# Output of a DFT surrogate for materials that may not exist

With ML-r2SCAN meta-GGA, we obtain for a (100)-oriented surface of Ga16Ag3Pd4Au (I4mm) a r²SCAN adsorption energy of CH3 of 0.63 eV.
With ML-r2SCAN meta-GGA, we obtain for an amorphous SiO2/HfO2 gate stack with 75% Li–25% Ca oxide dipole layer (remark: a learned potential made the glass; this method failed a lab check; the HfO2 is largely crystalline) a ΔVT of -0.852 V.
Calculations on In5RhTe3O18 (C2) with ML-r²SCAN+rVV10 yield a predicted energy gap of 0.75 eV.
Calculations on a (100)-oriented surface of PtS2 (Pa-3) with ML-r²SCAN+rVV10 yield an ionisation energy of 5.35 eV.
With ML-r2SCAN meta-GGA, we obtain for AlGeAs (P3m1) (remark: without LO-TO splitting) a highest Γ-point phonon frequency of 379 1/cm.
With ML-r²SCAN+rVV10, we obtain for YTaCo2Sb2 (Pmn21) a G-modulus of 82 GPa.
Calculations on Cu on Al's site in ZnAl2Se4 (Cmcm) (in the growth that favours it most) with ML-r²SCAN+rVV10 with HSE06 band edges (remark: further charges may be stable) yield a formation energy with the Fermi level at midgap of 0.37 eV.
Calculations on the PbZrxHf1−xO3 (x = 0.25)/LaScO3 heterojunction on BiScO3(001) with an ML model of a dielectric-dependent hybrid + SOC (remark: this method failed a lab check) yield a conduction band discontinuity ΔEc (positive if higher in the second layer) of 2.06 eV.
With ML-r2SCAN meta-GGA, we obtain for Sr2MgPt3Zn4 (I4_1/amd) a bulk modulus B of 79 GPa.
Calculations on La2SnO5 (P-1) with ML-DD-r²SCANH yield a predicted energy gap of 5.35 eV.
Calculations on amorphous Si0.6Zr0.4O1.71P0.19 on 4H-SiC with ML-r²SCAN with hybrid band edges (remark: a learned potential made the glass; this method failed a lab check) yield a conduction-edge offset (insulator relative to the semiconductor) of 1.90 eV.
With ML-HSE06 + SOC, we obtain for ZnTe/In0.625Al0.1875Ga0.1875As0.125Sb0.875 on InP(001) (remark: this method failed a lab check) a conduction band discontinuity ΔEc (positive if higher in the second layer) of -0.80 eV.
With ML-r²SCAN+rVV10, we obtain for NaLiCaCl4 (Cm) an electron effective mass m* of 0.64 m_e.
With ML-r2SCAN meta-GGA, we obtain for a (21-34)-oriented surface of NaAgF6 (R-3) (from the bulk band edges) an ionisation energy of 9.91 eV.
Calculations on LiCaCd(BF4)F4 (P2_1/m) with ML-HSE06 hybrid DFT yield a predicted energy gap of 7.51 eV.
Calculations on LiAlGe2Cl12 (Pna2_1) with ML-r2SCAN meta-GGA yield a r2SCAN-calculated ε_inf of 2.61.
Calculations on KAlSiS4 (I-4) with ML-r2SCAN meta-GGA yield an electronic dielectric constant of 3.72.
With ML-PBE0, we obtain for RbTlEr4Mo2W4O24 (C2) (remark: 4f levels left out) a predicted energy gap of 2.94 eV.
With ML-r²SCAN+rVV10 with HSE06 band edges, we obtain for Gd at the Ge position in GeSeS (P2_1/c) (remark: further charges may be stable; 4f levels left out) a (+/0) charge transition level above the VBM of 0.71 eV.
With ML-HSE06 hybrid DFT, we obtain for SrZnTe7In2 (R3m) a predicted energy gap of 0.64 eV.
With ML-r²SCAN+rVV10, we obtain for Nb3B2(100) with a CsBr(110) overlayer, lattice match 3 (remark: this method failed a lab check) a work of separation W_sep of 0.80 J m-2.
With ML-r2SCAN meta-GGA, we obtain for a (01-18)-oriented surface of MgZnSSe (R3m) an E_surf of 0.56 J m-2.
With ML-HSE06 + SOC, we obtain for In0.375Ga0.625As/Si0.71875Ge0.28125 on Si0.875Sn0.125(001) (remark: this method failed a lab check) a valence band discontinuity ΔEv (positive if higher in the first layer) of 0.18 eV.
Calculations on Li2BaSrAsP (P3m1) with ML-r²SCAN+rVV10 (remark: without LO-TO splitting) yield a highest Γ-point phonon frequency of 371 1/cm.
Calculations on the LaScO3/SrSnO3 heterojunction on KNb0.75Sb0.25O3(001) with an ML model of a dielectric-dependent hybrid + SOC (remark: this method failed a lab check) yield a conduction band discontinuity ΔEc (positive if higher in the second layer) of -2.46 eV.
With ML-r2SCAN meta-GGA, we obtain for the (111) surface of CaTi7N8 (Fm-3m) a ΔE_H* (r2SCAN) of -1.20 eV.
With ML-BEEF-vdW, on RPBE's structures, we obtain for the (11-20) surface of Ba4H6O (P63mc) an E_ads(H) from BEEF-vdW of 0.22 eV.
Calculations on the TiN(001)/MoB2(10−14) interface with ML-r²SCAN+rVV10 (remark: this method failed a lab check) yield a work of separation W_sep of 2.14 J m-2.
Calculations on a (10-11)-oriented surface of Cs8N2I3Br3 (R-3m) with ML-r2SCAN meta-GGA yield an ionisation energy of 2.85 eV.
With ML-r²SCAN+rVV10 with HSE06 band edges, we obtain for the Cu(111)/polar orthorhombic hafnia-type ZrO2(100) interface an n-type barrier height of 1.38 eV.
Calculations on Na2Cr3Fe3CuO16 (P-1) with ML-r²SCAN+U yield an electron effective mass m* of 10.7 m_e.
With ML-r2SCAN meta-GGA, we obtain for PbMg7Hg16S24 (Pm) a r2SCAN-calculated ε_inf of 6.74.